## C10H8ZnO6 (space group C2/c)
ML-HSE06 results
estimated minimum direct energy gap: 4.01 eV

## Ca4HfB2N6 (space group P-6m2)
ML-r²SCAN results
estimated minimum direct energy gap: 1.86 eV

## HoLiS2 (space group P43212)
ML-HSE06 results
remark: 4f levels left out
estimated minimum direct energy gap: 3.20 eV

## Na2BaTh2N4 (space group R-3m)
ML-HSE06 results
estimated minimum direct energy gap: 2.15 eV

## sodium lead gallium bromide (NaPb2GaBr6) (space group R3, no. 146)
ML-r2SCAN+rVV10 results
estimated minimum direct energy gap: 3.00 eV

## silver gallium aluminum selenide (Ag2GaAlSe4) (space group I-4, no. 82)
ML-r²SCAN results
estimated minimum direct energy gap: 1.32 eV

## cesium aluminum telluride (CsAlTe2) (space group R-3m, no. 166)
ML-r2SCAN+rVV10 results
estimated minimum direct energy gap: 1.73 eV

## potassium calcium indium fluoride (KCaInF6) (space group P42nm, no. 102)
ML-r²SCAN results
estimated minimum direct energy gap: 6.35 eV

## TlBa2V2F11 (space group I4/mmm)
ML-HSE06 results
estimated minimum direct energy gap: 3.71 eV

## SSc2Te2 (space group Imm2, no. 44)
ML-r2SCAN+rVV10 results
estimated minimum direct energy gap: 0.93 eV

## Al9Sb5Te6 (space group Pmm2, no. 25)
ML-r2SCAN+rVV10 results
estimated minimum direct energy gap: 1.16 eV

## Ce2H5I (space group Pm, no. 6)
ML-r2SCAN+U results
estimated minimum direct energy gap: 1.12 eV

## silver manganese chloride (AgMnCl6) (space group C2/m, no. 12)
ML-HSE06 results
estimated minimum direct energy gap: 1.04 eV

## calcium titanium oxide (Ca2Ti3O8) (space group C2/m, no. 12)
ML-HSE06 results
estimated minimum direct energy gap: 4.63 eV

## RbNaZn2F6 (space group P4/mmm)
ML-HSE06 results
estimated minimum direct energy gap: 7.13 eV

## BaO48Sb16Sr7 (space group Cmmm, no. 65)
ML-r2SCAN+rVV10 results
estimated minimum direct energy gap: 2.24 eV

## BaO8P2Sr2 (space group R-3, no. 148)
ML-r²SCAN results
estimated minimum direct energy gap: 6.35 eV

## holmium copper tin sulfide (Ho3CuSnS7) (space group P63, no. 173)
ML-HSE06 results
remark: 4f levels left out
estimated minimum direct energy gap: 2.55 eV

## Cs-K-Tl-Bi compound CsKTlBi (space group Imm2, no. 44)
ML-HSE06 results
estimated minimum direct energy gap: 0.60 eV

## CH4AgClN2S (space group Pbca)
ML-HSE06 results
estimated minimum direct energy gap: 4.04 eV

## RbAsO3 (space group P-1)
ML-r²SCAN results
estimated minimum direct energy gap: 4.18 eV

## sodium silver rhodium fluoride (NaAgRhF5) (space group C2/c, no. 15)
ML-HSE06 results
estimated minimum direct energy gap: 3.23 eV

## potassium palladium tungsten sulfide (K2PdWS4) (space group Fddd, no. 70)
ML-r2SCAN+rVV10 results
estimated minimum direct energy gap: 1.05 eV

## PoGeS3 (space group C2/m)
ML-GW (G0W0 from r2SCAN) results
estimated minimum direct energy gap: 1.59 eV